Estimates for ideal, clean interfaces

ML-r2SCAN+rVV10 run on titanium nitride (100) on BaAgP(0001) (remark: this method failed a lab check: work of separation) finished: work of separation = 0.44 J/m²